{"formula": "TiIr2", "sg": "#227", "xc": "ML-r²SCAN", "D(EF) [per eV per atom]": 0.82}
{"formula": "Sc3Fe2NiGe3", "sg": "Pnma", "xc": "ML-r²SCAN", "unsigned degree of spin polarisation at EF [%]": 0.0}